Machine-learning estimates, not calculations

Q: What does estimated HSE give for the F-Mn pair (F(i)–Mn(i)) in silicon?
A: The pair binding energy for F(i)′ + Mn(i)• ⇌ (F(i)-Mn(i))× (isolated defects minus complex) is 1.3 eV.

Task: estimate the estimated HSE result for the C-F pair (C(Zr)–F(i)) in monoclinic zirconium oxide.
Answer: pair binding energy for C(Zr)′′ + F(i)′ ⇌ (C(Zr)-F(i))′′′ (isolated defects minus complex) 0.46 eV